| Crystal | Symmetry | Case | Theory | Remark | Result |
|---|---|---|---|---|---|
| CdZnGe2P4 | I-4, No. 82 | interstitial Al (Al_i) | an ML model of the study of a defect (r2SCAN, against HSE06's band edges) | further charges may be stable | defect formation enthalpy at mid-gap EF under the growth conditions most favourable to the defect 3.78 eV |
| Cu3VS4 | P-43m, No. 215 | vanadium-on-Cu antisite defect, in the growth that favours it most | ML-r2SCAN+rVV10 with HSE06 band edges | further charges may be stable | defect formation energy at mid-gap 1.57 eV |
| magnesium orthosilicate (Mg2SiO4) | Imma, No. 74 | N at the O position (NO), in the growth that favours it most | ML-r2SCAN with HSE06 band edges | further charges may be stable | defect formation energy at mid-gap 2.67 eV |
| Li2VSiO5 | P4/nmm | Li on V's site, in the growth that favours it most | ML-r2SCAN with HSE06 band edges | further charges may be stable | defect formation energy at mid-gap 2.62 eV |